Estimates from a network trained on simulations

ML-HSE06 hybrid DFT run on Lu₂BaSe₄(010) (space group Cmcm), from the bulk band edges finished: ionization potential = 5.5 eV
ML-r²SCAN+rVV10 run on Sn₁₅PbS₃₂ (space group R-3m), at T = 300 K finished: isotopically pure lattice thermal conductivity = 6 W/(m K)
ML-r²SCAN with hybrid band edges run on a-LaTaO₄ on silicon (remark: a learned potential made the glass; this method failed a lab check) finished: electron barrier = 1.5 eV
an ML model of a learned potential run on amorphous 84.3SiO₂·5.9Sc₂O₃·7.6TiO₂·2.2La₂O₃ finished: density = 2.5 g/cm³